Surrogate-model predictions (not simulated directly).

InPd2Mg (P4/mmm, No. 123) by ML-r²SCAN -> least unscreened plasma energy over polarisations 7.17 eV
LiTa4HgS8 (P6322) by ML-r²SCAN -> least unscreened plasma energy over polarisations 0.79 eV